Estimates, from a fitted model

ML-estimated static dielectric constant:
Ca3AgSbSe6, 18.3
CdNa2BaO3, 15.9
Ga5Ti2LiO12, 20.5
NiYb4Ba3S2Se8, 16.8
NbDyBe2O6, 17.8
LuCa4B3O10, 10.2
Al0.95B0.05N, 9.5
Ag4Cu4Cr3Nd3O15, 14.2
Cd0.91Zn0.09As2, 16.9
SrHfGe3O9, 9.5
HMoBiWO8, 26.6
RbInTi2O6, 29.9
TiEuPO6, 18.0
La0.3Ca0.7MnO3, 30.1
GeSiTeO6, 11.7
Bi4Si3S12, 27.9
Ba2HoNb0.7Ta0.3Ce0.018O6.04, 37.9
MoYbN3, 22.7
Ta4Ca5O15, 36.4
NbTiHoO6, 25.6
SrZr0.54Sn0.46O3, 21.4
Al3.6Ga0.4Lu2O9, 10.8
YMg4B3O10, 8.9
Sc6Zn3Ir4S18, 13.7